ML-r2SCAN+rVV10 with HSE06 band edges gives V(110)/B₂O₃(011̄1) a φBn of 3.23 eV. ML-r2SCAN gives Cs₂CO₃ (space group C2/c, #15) (remark: without LO-TO splitting) a highest optical phonon frequency at Γ of 1484 cm⁻¹.